Estimated by a model fitted to DFT

We ran surrogate hybrid DFT (HSE06) on the W-Nb pair (WHf–NbHf) in m-hafnium(IV) oxide and found that its binding energy (positive if they attract) (Fermi level at mid-gap) is -0.11 eV.
We ran ML-predicted hybrid DFT (HSE06) on Ag on C's site next to a vacancy of C in 4H-SiC (P63mc) (remark: shallow levels aren't counted) and found that its transition level above valence band (-2/-3) is 3.03 eV.